Estimates, from a fitted model

Columns: ML-estimated energy gap [eV]; ML-estimated melting point T_m [K]; ML-estimated Debye temperature Θ_D [K]; ML-estimated static dielectric constant; ML-estimated bulk modulus [GPa]
Pr1.92In0.08Te4O11 3.6, 1300, 280, 18.7, 56
NdGd2BrO4 4.6, 2200, 303, 15.7, 91
CsCuSbSe3 1.2, 820, 155, 16.5, 20.6
KSi0.1Sb4.9S8 1.7, 800, 196, 41.6, 24.7
WSe1.12Te0.88 1.2, 1500, 196, 14.3, 46.4
Br1 Cd2 Cr1 O5 Sn1 2.3, 1600, 307, 12.8, 98
Cs10 Ge4 Se17 Zn4 2.4, 1000, 145, 7.7, 17.5
Cs3SNO3 4.3, 840, 157, 7.5, 22.0
Li1.97Cd0.196Zn0.784Ge0.09Si0.93Se4 2.8, 1100, 256, 8.3, 44.0
In2 Li2 Si1 Te6 1.6, 910, 169, 11.1, 24.6
Cd0.69Mg0.31O 3.0, 1800, 409, 15.4, 142
Cs2 In2 K1 Nd1 Te6 1.8, 1100, 128, 10.9, 15.5
Li1 Rb1 Se7 Ti3 0.40, 1200, 207, 21.3, 33.0
IrB3As3 1.2, 1600, 454, 15.6, 151
Xe0.96Cu0.04 7.9, 180, 67.9, 2.62, 4.34
Sb3 V1 Zn2 0.34, 950, 243, 19.6, 62
CrGe0.92P0.08Te3 0.31, 1000, 198, 17.0, 34.9
Pt0.8Al0.2O2 1.5, 1600, 440, 12.0, 256
Mn1 Na2 S8 Sn3 1.7, 970, 236, 12.9, 35.6
Ba2 F7 K3 10.1, 1200, 284, 7.6, 38.7
Sr1.4Ca0.6MgSi2O7 6.9, 1800, 526, 8.7, 101
AlSb0.31As0.69 1.8, 1600, 355, 10.9, 69
As2 Cs2 S10 Sn3 2.4, 850, 188, 15.1, 18.8
Hg0.03Cu0.97N2C2S2 1.4, 520, 221, 6.5, 14.5
PbCl1.6F0.4 [Pnma, #62] 4.4, 780, 154, 37.8, 37.6
PRuSe0.01S0.99 1.2, 1700, 584, 22.3, 167
Ca1.4Eu0.001MgSi1.599O6 7.1, 1800, 597, 9.2, 107
Sn0.92Nb0.08O 1.7, 1100, 267, 21.2, 36.5
CsCeAgO3 2.6, 1400, 235, 14.8, 63
Ba3 Br1 In1 Se4 2.8, 1500, 187, 12.7, 34.3
N2 O14 Se3 3.8, 410, 241, 6.8, 17.9
LaIn3S5.4Al0.6 1.9, 1200, 238, 18.4, 49.1